None of the values below was calculated or measured; each is a machine-learned estimate of what the named method would yield. Some random noise has been added.

For the binding energy (cost of moving the two defects far apart, all species neutral) for SiGe, ordered as zinc blende (the real alloy is random) containing Ca occupying one Ge site and the Si monovacancy as nearest neighbours, the ML-predicted HSE06 value is 2.9 eV.
For the Cr interstitial paired with the W-on-B substitution at nearest-neighbour distance in cubic BN (remark: all defects neutral), ML-predicted HSE06 gives the pair binding energy as about 1.1 eV.
Our ML-predicted HSE06 estimate of the binding energy (drop in energy from two distant neutral defects to one neutral pair) for substitutional Ca on the Ti site directly beside the Mo-on-Ti substitution in TiO2 (P42/mnm) is 1.5 eV.
Checked the ML-predicted HSE06 defect binding energy (pair and separate parts all uncharged, positive means bound) for the Ru interstitial trapped at the V_C defect in SiC (P63mc) and got 5.35 eV.
The ML-predicted r2SCAN value of the segregation energy per dopant atom for a single Ru interstitial at the interface that Si(110) forms with MoNi3 (relaxed from COD 1522820) (remark: an idealized interface) is -3.0 eV.
